Surrogate-model predictions

ML-estimated r2SCAN+rVV10 run on diyttrium carbide (0001) [R-3m]/cesium fluoride (100) [Fm-3m] (remark: this method failed a lab check: work of separation) finished: work of separation = 0.53 J/m²
ML-estimated r2SCAN+rVV10 run on silver subfluoride (10-10) [P-3m1]/lithium sulfide (110) [Fm-3m] (remark: this method failed a lab check: work of separation) finished: work of separation = 1.44 J/m²
ML-estimated r2SCAN+rVV10 run on I4/mmm Pt2Si(112) on Pnma La2TiO5(001) (remark: this method failed a lab check: work of separation) finished: work of separation = 1.18 J/m²
ML-estimated r2SCAN+rVV10 run on Pm-3m ZrRu(100) on P-3m1 La2O3(0001) (remark: this method failed a lab check: work of separation) finished: work of separation = 2.04 J/m²
ML-estimated r2SCAN+rVV10 run on manganese(II) fluoride (101) [P4_2/mnm]/magnesium dititanate (001) [Cmcm] finished: work of separation = 1.07 J/m²
ML-estimated r2SCAN+rVV10 run on trinickel silicide (110) [Pm-3m]/Nb3S4 (10-10) [P6_3/m] finished: work of separation = 2.69 J/m²
ML-estimated r2SCAN+rVV10 run on sodium iodide (100) [Fm-3m]/Hg3S2Cl2 (100) [I2_13] finished: work of separation = 0.47 J/m²
ML-estimated r2SCAN+rVV10 run on titanium diantimonide (112) [I4/mcm]/NbRu (110) [P4/mmm] finished: work of separation = 3.03 J/m²